Surrogate-model predictions

At the surrogate r2SCAN level, migration of the Fe interstitial in HZO in Pc, no. 7 (ordered ferroelectric, 3+ charge state) shows a migration barrier of 2.39 eV. At the ML-predicted HSE06 level, the N_{C}–F_{i} pair in 3C-silicon carbide shows a binding energy for (N_{C}-F_{i})^× formed from N_{C}^• + F_{i}′ (positive if bound) of 0.84 eV. According to ML-estimated r2SCAN, migration of the Pd interstitial in silicon in Fd-3m, no. 227 (diamond-cubic, 1+ charge state) has a migration barrier of 0.23 eV. According to ML-HSE06, the Re_{Al}–Si_{Al} pair in wurtzite aluminum nitride (remark: shallow levels aren't counted) has a transition level ε(+/0) measured from the VBM of 3.98 eV. According to ML-estimated HSE06, the P_{Zr}–Li_{i} pair in baddeleyite (zirconia) has a binding energy for (P_{Zr}-Li_{i})^•• formed from P_{Zr}^• + Li_{i}^• (positive if bound) of 0.53 eV. At the surrogate r2SCAN level, migration of the S interstitial in gallium nitride in P6_3mc, no. 186 (wurtzite, 2- charge state) shows a migration barrier of 1.33 eV. According to ML-predicted HSE06, the Va_{O}–C_{i} pair in θ-alumina in C2/m, no. 12 (remark: shallow levels aren't counted) has a transition level ε(3+/2+) measured from the VBM of 0.99 eV. According to ML-predicted HSE06, F on O's site next to P on Hf's site in monoclinic HfO2 in P21/c has a binding energy for (F_{O}-P_{Hf})^× formed from F_{O}^• + P_{Hf}′ (positive if bound) of 0.56 eV. According to ML-HSE06, the Al_{In}–Li_{i} pair in bixbyite indium oxide in Ia-3, no. 206 has a binding energy for neutral pair from neutral constituents (positive if bound) of 0.2 eV. At the ML-predicted HSE06 level, the Ta_{Ga}–Y_{Ga} pair in zinc-blende gallium phosphide shows a binding energy for (Ta_{Ga}-Y_{Ga})^•• formed from Ta_{Ga}^•• + Y_{Ga}^× (positive if bound) of 0.12 eV. At the ML-estimated HSE06 level, the Lu_{Si}–Va_{Si} pair in beta-silicon nitride (remark: shallow levels aren't counted) shows a transition level ε(4-/5-) measured down from the CBM of 1.86 eV. According to ML-estimated HSE06, the Lu_{Ga}–Si_{Ga} pair in zinc-blende gallium arsenide in F-43m, no. 216 has a binding energy for neutral pair from neutral constituents (positive if bound) of 0.06 eV. According to ML-estimated HSE06, the Nb_{Si}–Sr_{Si} pair in α-quartz silica in P3_221, no. 154 has a binding energy for (Nb_{Si}-Sr_{Si})′′ formed from Nb_{Si}^× + Sr_{Si}′′ (positive if bound) of 0.47 eV. According to surrogate HSE06, Ti on In's site next to interstitial Fe in InGaZnO4 in P2/m (an ordered alloy) (remark: shallow levels aren't counted) has a transition level ε(3+/2+) measured from the VBM of 1.43 eV. According to ML-estimated HSE06, the Na_{i}–O_{i} pair in C-type yttrium oxide has a binding energy for EF = Ev + Eg/2 (positive if bound) of 0.78 eV. According to estimated HSE06, the P_{Ge}–K_{i} pair in zinc-blende SiGe (an ordered alloy) has a binding energy for neutral pair from neutral constituents (positive if bound) of 0.27 eV.